Surrogate-model predictions

At the ML-HSE06 level, an indium atom occupying an aluminum site beside hafnium substituting for aluminum in rhombohedral LaAlO3 (R-3c) shows an equilibrium binding energy at the conduction band's bottom of 0.06 eV.

At the ML-estimated HSE06 level, one In atom in place of a host Ga atom and substitutional Ge on the Ga site side by side in zinc-blende GaAs shows an equilibrium binding energy at mid-gap of 0 eV.

According to ML-predicted HSE06, the +2 state of Ta on interstitial sites in SiGe (F-43m) (ordered zinc-blende) has a migration barrier of 2.27 eV.

At the ML-HSE06 level, a complex of a titanium atom occupying a zinc site and interstitial chromium in crystalline InGaZnO4, with Ga and Zn ordered in rows (remark: shallow levels aren't counted) shows a E_C − ε(+3/+2) of 1.1 eV.

According to ML-predicted HSE06, a nearest-neighbor pair of substitutional Nb on the Si sublattice and As substituting for Si in α-quartz SiO2 (P3221) has a pair binding energy at total charge -1 of 1.12 eV.

At the ML-r2SCAN level, Au(i) carrying total charge +1 in BeO (P63mc) (wurtzite) shows a migration enthalpy of 0.64 eV.

At the ML-HSE06 level, Br migration by the interstitial mechanism in La2O3 (P-3m1) (hexagonal, charge -1) shows a kinetic barrier to long-range diffusion of 0.86 eV.

At the ML-HSE06 level, Ge at a site normally held by Ga and Ca substituting for Ga on neighbouring sites in wurtzite GaN shows a binding energy (Fermi level at the valence band's top) of 0.23 eV.

At the ML-predicted r2SCAN level, Zn_Si with a neighbouring V_Si in CoSi2 (Fm-3m) (fluorite-type) shows an energy barrier for diffusion (excluding formation) of 1.83 eV.

At the surrogate r2SCAN level, vacancy-mediated Be_Zr (V_Zr partner) with charge -6 in ZrO2 (P21/c) (monoclinic) shows a migration barrier of 1.8 eV.

According to ML-HSE06, a vacancy of Sc next to interstitial Li in cubic Sc2O3 (Ia-3) has a fixed-charge binding energy (q = +2) of 1.19 eV.

According to surrogate HSE06, Nb at a site normally held by Ti and Ca occupying one Ti site on neighbouring sites in anatase TiO2 (remark: shallow levels aren't counted) has a +2/+1 transition level relative to the CBM (downward) of 2.96 eV.

According to estimated r2SCAN, tellurium migration by the vacancy mechanism in Y2O3 (Ia-3) (bixbyite, on O's site, paired with a vacancy of O, charge 0) has an energy barrier for diffusion (excluding formation) of 2.65 eV.

According to ML-HSE06, a complex of Ge substituting for Zn and one C atom in an interstitial position at nearest-neighbour separation in zinc-blende ZnS (F-43m) has a binding energy (positive if they attract) (Fermi level at the conduction band's bottom) of 0.45 eV.

At the ML-predicted HSE06 level, K on the Al sublattice immediately neighbouring interstitial Co in theta-Al2O3 (C2/m) shows a binding energy for E_F pinned at mid-gap of 1.91 eV.

At the ML-HSE06 level, one Zr atom in place of a host Si atom next to Ga occupying one N site in β-Si3N4 (P63/m) shows a fixed-charge binding energy (q = +1) of 0.87 eV.

According to ML-HSE06, B_int with charge 0 in GeO2 (P3121) (α-quartz) has a migration barrier of 1.6 eV.

According to ML-r2SCAN, C-site Cd with an adjacent C vacancy in charge state -4 in SiC (F-43m) (3C) has an activation energy for migration of 4.75 eV.

At the ML-estimated HSE06 level, F on C's site next to interstitial Cr in C (Fd-3m) (remark: shallow levels aren't counted) shows a depth of the -1/-2 level below the CBM of 0.22 eV.

According to estimated HSE06, F at an interstitial site as a nearest neighbour of Zn occupying one B site in h-BN (P63/mmc) (remark: shallow levels aren't counted) has a thermodynamic charge transition level (0/-1) from the valence band of 2 eV.

At the ML-estimated r2SCAN level, Fe in interstitial configuration [+2] in hafnon, HfSiO4 shows a diffusion barrier of 0.59 eV.

According to ML-HSE06, Mg on the Zr site paired with Mg at a Zr site in HfZrO4 (Pc) (an ordered alloy) (remark: shallow levels aren't counted) has a 0/-2 level relative to the VBM of 1.42 eV.

At the ML-estimated HSE06 level, Ag atom at an interstitial site with charge +2 in polar orthorhombic HfO2 shows an activation energy for migration of 1.72 eV.

According to ML-HSE06, P on the O sublattice in the first coordination shell of one N atom in an interstitial position in zincite (ZnO) (remark: shallow levels aren't counted) has a transition level above valence band (+1/0) of 1.49 eV.